Estimated by a model fitted to DFT

Crystal	System	Functional	Neutral complex dissociation energy [eV]
monoclinic HfO2	complex of In in place of one Hf atom and interstitial Na	estimated HSE06	5.45